Estimates, from a fitted model

Columns: ML-estimated energy gap [eV]; ML-estimated linear thermal expansion coefficient [10⁻⁶/K]
TiKI₃ (C2/c): 1.72 29.1
Ag₃Ga₃CSe₃O₅: 2.41 12.1
Cu₂Cs₃Cl₇ (Ccce): 2.03 30.9
AsSi0.95Ge0.05: 1.45 11.2
LaCa₂SbO₆: 4.11 9.7
C2NO2Cl: 5.26 30.9
W₀.₉₂P₀.₀₈S₂: 2.10 7.6
Be3As2: 1.33 11.1
SnTe0.9I0.1 (Pnma): 0.39 19.6
Rb2CsErI6: 3.82 35.7
TaRhS₄: 0.92 10.3
Pr₅As₂O₉Cl₃: 3.93 13.9
In₂GeO₃: 1.96 10.1
AgCs₂Br₂F: 3.64 31.9
Ca₁₀Si₁₆Al₆S₅₁: 3.82 11.4
CdYbRbSe₃: 2.01 18.4
PtNbSb: 0.71 8.3
RbY0.85Ga0.15S2: 3.56 16.3
Ba₀.₄₈Ca₀.₅₂Dy₂CuO₅: 2.28 9.5
BaLa3.2Bi0.8Ti4O15: 3.52 10.7
Y₀.₁₅V₀.₈₅O₂: 1.12 8.5
Mn₀.₁₅Ti₀.₈₅O₂ (P4₂/mnm): 2.51 8.2
Ga₂GeHgSe₆: 2.00 9.4
SrZrO0.86Te2.14: 0.96 14.6
Na₄MgSi₂S₀.₈₉Se₅.₁₁: 2.99 22.9
Ba₀.₃Cd₀.₇BiSe₃: 0.82 15.1
Gd₂Ba₃As₄S₁₆: 2.57 14.3
Nb₄K₂O₁₁: 3.59 8.4
Sr2Sc6O11: 5.26 10.2
BiV₂NaO₆: 1.31 11.9
ZnAl₀.₀₆Ga₁.₉₄SeS₃: 3.31 8.4
ZnDy₂BaSe₅ (Pnma): 2.04 13.9